ML-HSE06 gives Zn3Al3GeTaO12 [Ia-3] an estimated VBM–CBM gap of 4.97 eV. ML-HSE06 gives Rh5S8 [C2/m] an estimated VBM–CBM gap of 0.00 eV. ML-HSE06 gives Ag2HgGeS4 [I-42m] an estimated VBM–CBM gap of 1.20 eV. ML-HSE06 gives SrCu6P3N15 [Cmc21] an estimated VBM–CBM gap of 1.51 eV.